A fitted model's guesses.

Formula, Symmetry, System, Method, Vacuum work function [eV]
Ta2Si (ditantalum silicide), Pnnm, (111) surface, ML-r²SCAN, 4.27